Machine-learning estimates, not calculations

Fm-3m ScS(100) on Pm-3n Nb3Pt(111) / ML-predicted r2SCAN+rVV10 / work of separation: 2.3 J/m²
hexagonal YGa$_2$(10$\bar{1}$1) on a hexagonal PtSn(10$\bar{1}$0) substrate / ML-predicted r2SCAN+rVV10 / work of separation: 1.9 J/m²
hexagonal PdTe(10$\bar{1}$0) on an orthorhombic YGe(111) substrate / ML-predicted r2SCAN+rVV10 / work of separation: 1.5 J/m²
hexagonal Hf(0001) on a tetragonal CoSn$_2$(101) substrate / ML-predicted r2SCAN+rVV10 / work of separation: 3 J/m²
zircon TbVO$_4$(100) on a trigonal MgCl$_2$(0001) substrate / ML-predicted r2SCAN+rVV10 / work of separation: 0.3 J/m²
CsCl-type HoRh(110) on an orthorhombic CaZrO$_3$(100) substrate / ML-predicted r2SCAN+rVV10 (remark: this method failed a lab check: work of separation) / work of separation: 1.9 J/m²
P63/mmc Ti3SiC2(0001) on P6/mmm HfB2(0001) / ML-predicted r2SCAN+rVV10 / work of separation: 7.8 J/m²
Sc(0001) on a TiB(210) substrate / ML-predicted r2SCAN+rVV10 (remark: this method has passed no lab check, and failed one on pairs that react) / work of separation: 3.3 J/m²
face-centered cubic Rh(100) on an orthorhombic InSbS$_3$(001) substrate / ML-predicted r2SCAN+rVV10 (remark: this method failed a lab check: work of separation) / work of separation: 2.4 J/m²
tetragonal Sn(101) on a TiO$_2$(110) (P4$_2$/mnm) substrate / ML-predicted r2SCAN+rVV10 (remark: this method failed a lab check: work of separation) / work of separation: 0.7 J/m²
P63/mcm Ta5N6(0001) on Pnnm OsP2(010) / ML-predicted r2SCAN+rVV10 (remark: this method failed a lab check: work of separation) / work of separation: 2.9 J/m²
Fd-3m LiGa(110) on Fm-3m LiF(100) / ML-predicted r2SCAN+rVV10 (remark: this method failed a lab check: work of separation) / work of separation: 0.4 J/m²